Estimates, from a fitted model

BaLi2Mg(PO4)2 is characterized by a room-temperature ML-estimated melting point T_m of 1400 K.
Assume the ML-estimated ΔH_f of SiBV is -0.56 eV/atom.
Among its properties, Hf2SeSc (P63/mmc) has an ML-estimated lattice constant a of 4.437 Å.
The ML-estimated E_g of Zn0.74Mn0.26Te at room temperature is 2.2 electronvolts.